These calculated values have been blurred a little, so none is exact.

When the Be_Si-H_i complex in 4H-SiC is treated with approximate HSE06, the association energy (energy cost of separating the pair) for neutral pair from neutral constituents is about 3.9 eV.
The approximate r2SCAN+rVV10 with HSE06 band edges value of the Schottky barrier to the valence band for cubic BaSe(100) contacted by cubic Nb3Sn(100) (remark: this method failed a lab check: a barrier's change between two metals on one substrate) is 2.4 eV.
Turning to crystalline MoZrN2 on an amorphous Al2O3 substrate (remark: a learned potential made the glass; doubtful), the approximate r2SCAN with HSE06 band edges Schottky barrier to the valence band amounts to about 4.58 eV.
Within approximate r2SCAN+rVV10, the W_sep for Fddd Sc2Se3(001) on P-3m1 SnS2(0001) comes to 0.7 J m⁻².
